Rough figures, taken from calculations and perturbed at random.

We consider a Ge vacancy complexed with a substitutional Bi atom in Ge (germanium), for which the approximate HSE06 hybrid DFT E_bind (p-type limit, EF = Ev, positive means attraction) is about 1.34 eV.
For Mg substituting for Al complexed with Hf substituting for Al in theta-aluminum(III) oxide, approximate r2SCAN meta-GGA gives the E_bind (Hf_{Al}[−1] + Mg_{Al}[−1] → (Hf_{Al}–Mg_{Al})[−2], positive means attraction) as about -0.06 eV.
Checked the approximate HSE06 hybrid DFT E_bind (n-type limit, EF = Ec, positive means attraction) for a substitutional Sn atom complexed with a substitutional Sb atom in Si (elemental silicon) and got 0.10 eV.
In approximate PBE0, the E_bind (Sc_{Hf}[−1] + W_{Hf}[−1] → (Sc_{Hf}–W_{Hf})[−2], positive means attraction) associated with Sc on Hf's site next to W on Hf's site in HfZrO4 (Pc, an ordered alloy) is about -0.37 eV.
Question: For Ge substituting for Si complexed with C substituting for Si in β-trisilicon tetranitride, what is the E_bind (C_{Si}[0] + Ge_{Si}[0] → (C_{Si}–Ge_{Si})[0], positive means attraction) in approximate PBE0? Answer: 0.3 eV.
The E_bind (p-type limit, EF = Ev, positive means attraction) that approximate HSE06 hybrid DFT assigns to a vacant Mg site complexed with Li substituting for Mg in MgO (magnesium monoxide) (remark: the host may rearrange around Li_Mg–v_Mg(+1)) is about 1.2 eV.
Approximate HSE06 hybrid DFT | a vacant O site complexed with Al substituting for Si in Si₂N₂O (disilicon dinitride oxide) (Cmc2₁) | E_bind (n-type limit, EF = Ec, positive means attraction) | about -1.33 eV
For a vacant Al site complexed with Ca substituting for Al in alpha-aluminum(III) oxide (R3̄c) (remark: Ca_Al–v_Al can rearrange into a lower defect; v_Al can rearrange into a lower defect), the E_bind (Ca_{Al}[−1] + Va_{Al}[−2] → (Ca_{Al}–Va_{Al})[−3], positive means attraction) at the approximate r2SCAN meta-GGA level of theory is about 0.3 eV.
According to approximate HSE06 hybrid DFT, the E_bind (Ti_{Al}[0] + Zr_{Al}[+1] → (Ti_{Al}–Zr_{Al})[+1], positive means attraction) for Zr substituting for Al complexed with Ti substituting for Al in AlN (aluminium nitride) equals 0.45 eV.
If you need the E_bind (n-type limit, EF = Ec, positive means attraction) for a F interstitial complexed with As substituting for Si in 4H-carborundum, approximate HSE06 hybrid DFT gives about 0.77 eV.
The short answer is that the approximate HSE06 hybrid DFT E_bind (Ca_{Ga}[+1] + In_{Ga}[0] → (Ca_{Ga}–In_{Ga})[+1], positive means attraction) for In substituting for Ga complexed with Ca substituting for Ga in GaN (gallium mononitride) is about 0.1 eV.
Within the approximate HSE06 hybrid DFT approximation, the E_bind (EF = Ev + Eg/2, positive means attraction) for N substituting for Se complexed with In substituting for Zn in ZnSe (zinc monoselenide) takes the value about 0.46 eV.
The approximate HSE06 hybrid DFT functional places the E_bind (n-type limit, EF = Ec, positive means attraction) for Mg on Zn's site next to Sn on Zn's site in wurtzite ZnO (P63mc) at about 0.02 eV.
Method: approximate PBE0; property: E_bind (C_{O}[+2] + Cuᵢ[+1] → (C_{O}–Cuᵢ)[+3], positive means attraction); structure: a Cu interstitial complexed with C substituting for O in alpha-aluminum(III) oxide (remark: the host may rearrange around C_O–Cu_i(+3); a level of C_O–Cu_i may be missing); value: about 0.8 eV.
Evaluating the E_bind (p-type limit, EF = Ev, positive means attraction) for Al on B's site next to B on N's site in h-BN (P63/mmc) (remark: Al_B–B_N(+4) may not be converged; B_N(+1) may not be converged) with approximate HSE06 hybrid DFT gives about 3.3 eV.
Checked the approximate r2SCAN meta-GGA E_bind (Sn_{Ga}[+1] + Va_{Zn}[−2] → (Sn_{Ga}–Va_{Zn})[−1], positive means attraction) for a vacant Zn site complexed with Sn substituting for Ga in InGaZnO₄ (indium gallium zinc oxide) (P2/m, chemically ordered alloy) and got 1.00 eV.
The value we adopt for the approximate PBE0 E_bind (Al_{Hf}[0] + Al_{Zr}[0] → (Al_{Hf}–Al_{Zr})[0], positive means attraction) of Al substituting for Zr complexed with Al substituting for Hf in ordered Hf₀.₅Zr₀.₅O₂ (Pc, chemically ordered alloy) (remark: the host may rearrange around Al_Hf–Al_Zr(0)) is about 1.1 eV.
